Estimates, from a fitted model

Table. ML-estimated electron affinity [electron volts].
ZrCl<sub>0.06</sub>Br<sub>2.81</sub>: 4.5
BeSiAs<sub>1.8</sub>N<sub>0.2</sub>: 4.1
SrMgSnS4: 3.4
AgBr<sub>10</sub>Y<sub>3</sub>: 3.0
B0.2O0.8: 3.7
CaTe0.2Se0.8: 2.6
W0.95Mo0.05O3: 7.0
Mg<sub>3</sub>S<sub>5</sub>Se<sub>2</sub>Sn<sub>2</sub>: 3.9
Bi<sub>0.8</sub>Sb<sub>0.2</sub>Te<sub>2</sub>Tl: 4.2
Li<sub>0.9</sub>Ag<sub>0.1</sub>F: 1.1
O<sub>4</sub>PPtTl: 3.5
Cs0.92Rb0.08Au: 1.6
ClF<sub>6</sub>N: 4.4
F<sub>11</sub>In<sub>2</sub>Nb: 4.9
Li<sub>0.9</sub>Zn<sub>0.2</sub>Ge<sub>1.8</sub>Ga<sub>0.1</sub>N<sub>3</sub> (#36): 3.2
AuF<sub>4</sub>N<sub>3</sub>P<sub>2</sub>Se<sub>2</sub>: 4.2